These calculated values have been blurred a little, so none is exact

At the approximate HSE06 level, Ca on Hf's site next to interstitial H in monoclinic HfO2 shows a -1/-3 ionization level above the VBM of 4.57 eV.